Machine-learning estimates for known or invented materials:

amorphous Si43K36Na21 oxide by ML-r²SCAN+rVV10 (remark: a learned potential made the glass) → Young's modulus 38 GPa
a-LaBPO<sub>x</sub> (La:B:P = 50:28:22) by ML-r²SCAN+rVV10 (remark: a learned potential made the glass) → Young's modulus 67 GPa
a-Ti–Zr–H (71 at.% Ti, 11 at.% Zr and 18 at.% H, 2.289 g/cm3) by ML-r²SCAN+rVV10 (remark: a learned potential made the glass) → Young's modulus 100 GPa
Co–Mo–B amorphous alloy (73 at.% Co, 4 at.% Mo and 23 at.% B) by ML-r2SCAN (remark: a learned potential made the glass; the modulus is about 15% above a fully relaxed glass's) → Young's modulus 189 GPa